Surrogate-model predictions

According to ML-predicted HSE06, substitutional scandium on the hafnium sublattice next to tantalum replacing a hafnium atom in monoclinic HfO2 (P21/c) has a charge-conserving binding energy for Sc_Hf(-1) + Ta_Hf(+1) → Sc_Hf–Ta_Hf(0) of 0.29 eV. At the ML-estimated HSE06 level, the Au_Si substitutional defect as a nearest neighbour of an extra N atom between lattice sites in 4H-SiC (remark: shallow levels aren't counted) shows a 0/-1 thermodynamic level (from VBM) of 1.32 eV. According to surrogate HSE06, a nearest-neighbor pair of a Ni_i interstitial and a copper interstitial in wurtzite GaN (P63mc) has a neutral-state association energy of 0.43 eV.